Estimates, from a fitted model

Columns: ML-estimated thermal conductivity [W/m·K]; ML-estimated hardness [GPa]
Ba₀.₉₃La₀.₀₇Fe₂As₂, 2.30 3.53
Ag5 Rb1 Te3 [P4₂/mnm, no. 136], 0.190 0.62
Bi1 Cd1, 10.2 0.80
Ga1.6Tm0.4O3, 5.7 11.3
B1 Cs3 N2, 1.10 1.33
Tb3Sm5O12, 2.62 7.8
Ag2 I3 K1 [Pnma, no. 62], 0.181 0.364
NiI, 13.2 1.34
Ga1 Sb1 Se5 Zn2, 1.19 2.52
RbSe16V10, 1.74 3.84
Au1 Fe1 S2, 7.1 1.72
Al₀.₁₁Ga₀.₈₉N, 30.5 15.8
Ga9Os3Se2O9 [P-1], 3.95 8.1
KLa(WS4)2, 1.24 1.94
Ca₀.₉Mg₀.₁TiO₃ [R3̄c, no. 167], 4.00 9.1
Li9 Se5 Tl1, 1.92 1.76
Ba1 O8 P2 Zr1, 2.79 5.7
Ba2 Er1 In1 S5, 0.99 2.86
C2 Nd2 O7, 1.50 4.20
P1 S3 Yb1, 1.67 2.53
pyrochlore Sm₂Tc₂O₇, 3.27 11.3
Mg0.61Co2.39O4, 9.7 12.3
K6NiO4, 1.59 1.85
Zn0.78Be0.22Se, 5.4 2.28